Surrogate-model predictions

hexagonal Pm (0001) with a cubic LaSe (100) overlayer was studied in ML-estimated r²SCAN+rVV10, where its ideal work of separation (W_sep) equals 1.4 J m-2.

Within ML-estimated r²SCAN+rVV10, orthorhombic LaInO3 (110) with an orthorhombic Li2PdO2 (011) overlayer is found to have an ideal work of separation (W_sep) of 1 J m-2.

hexagonal Ni3N (11-21) with a tetragonal Pa (101) overlayer was studied in ML-estimated r²SCAN+rVV10, where its ideal work of separation (W_sep) equals 6.5 J m-2.

R32 Ni3Se2(01-12) on F-43m YPtSb(110) was studied in ML-estimated r²SCAN+rVV10 (remark: this method failed a lab check: work of separation), where its ideal work of separation (W_sep) equals 1.3 J m-2.

Within ML-estimated r²SCAN+rVV10, cubic BaSnO3 (100) with a rhombohedral AgInO2 (01-12) overlayer is found to have an ideal work of separation (W_sep) of 1.2 J m-2.

Within ML-estimated r²SCAN+rVV10, tetragonal TaMoN (001) with a tetragonal RuO2 (100) overlayer is found to have an ideal work of separation (W_sep) of 2.7 J m-2.

orthorhombic SnWO4 (010) with a tetragonal Ta2Ni (110) overlayer was studied in ML-estimated r²SCAN+rVV10 (remark: this method failed a lab check: work of separation), where its ideal work of separation (W_sep) equals 2.5 J m-2.

trigonal CaZn2As2 (10-11) with an orthorhombic Cu2CdSiS4 (010) overlayer was studied in ML-estimated r²SCAN+rVV10, where its ideal work of separation (W_sep) equals 0.5 J m-2.